CoMn₂Te₄ [Imma] was studied in ML-r²SCAN, where its ΔHf equals -0.35 eV/atom.

Within ML-r²SCAN, PbZr₂O₆ [P3̄1m] (remark: without LO-TO splitting) is found to have an ω_max(Γ) of 650 cm^-1.

W on H-terminated diamond(001) was studied in ML-r2SCAN with HSE06 band edges (remark: this method failed a lab check), where its n-type Schottky barrier height equals 4.70 eV.

ZrCoZn₁₁ [C2/m] was studied in ML-r²SCAN, where its predicted band-gap energy equals 0.00 eV.

HfCrP [Pnma] was studied in ML-r²SCAN, where its shear modulus equals 115 GPa.

The (021) surface plane of SrRh₂O₄ [Pmmn] (from the bulk band edges) was studied in ML-r²SCAN, where its valence band maximum below the vacuum level equals 4.52 eV.

the Ge/Ge₀.₆₈₇₅Si₀.₃₁₂₅ interface on InP(001) was studied in ML-HSE06+SOC (remark: this method failed a lab check), where its conduction band offset ΔEc (positive if lower in Ge) equals 0.00 eV.

Within ML-r2SCAN+rVV10, the (001) surface plane of K₂SnFeTe₄ [I4̄2m] is found to have a valence band maximum below the vacuum level of 4.05 eV.

Within ML-HSE06+SOC, the GaSb₀.₆₈₇₅As₀.₃₁₂₅/Al₀.₈₇₅Ga₀.₁₂₅As₀.₈₁₂₅P₀.₁₈₇₅ interface on Ge(110) (remark: this method failed a lab check) is found to have a conduction band offset ΔEc (positive if lower in GaAs₀.₃₁₂₅Sb₀.₆₈₇₅) of 0.09 eV.

amorphous Ti77Ge12Mo11 oxide was studied in ML-r2SCAN+rVV10 (remark: a learned potential made the glass), where its E_form equals -2.98 eV/atom.

Within ML-r2SCAN+rVV10 with HSE06 band edges, monolayer phosphorene on Zn(10-10) (remark: this method failed a lab check) is found to have an n-type Schottky barrier height of 0.39 eV.

Within ML-r²SCAN, BiAlO₄ [Cmmm] (remark: without LO-TO splitting) is found to have an ω_max(Γ) of 735 cm^-1.

P63/mmc Ti3Al(0001) on I-42d CuGaTe2(110) was studied in ML-r2SCAN+rVV10 with HSE06 band edges (remark: this method failed a lab check), where its n-type Schottky barrier height equals 0.49 eV.

Within ML-r2SCAN with HSE06's shift, amorphous B72S21Zn7 oxide (remark: a learned potential made the glass; this method failed a lab check) is found to have a predicted Tauc optical gap of 6.95 eV.

AlAs(001) with a TiC overlayer was studied in ML-r²SCAN, where its interfacial energy equals 0.96 J/m².

Within ML-HSE06, Sr₂Cr₂O₇ [Pm] is found to have a high-frequency dielectric constant of 3.61.